formula; symmetry; system; theory; remark; result
strontium cobalt iridium oxide (SrCoIr2O5); Pbca, No. 61; -; ML-r²SCAN+U; -; m_h 5.1 mₑ
rubidium silver telluride (RbAgTe); Pmma, No. 51; point defect H_{i}; ML-HSE06; further charges may be stable; ε(+/0) − E_v 0.74 eV